Neural-network predictions for known or invented materials (not calculations):

| crystal | space group | method | predicted band gap with spin-orbit coupling [eV] |
|---|---|---|---|
| Ir3O4F | P21/c | ML-DFT-HSE06 | 1.27 |
| Hf2Cs5F13 | C2/m | ML-DFT-HSE06 | 8.41 |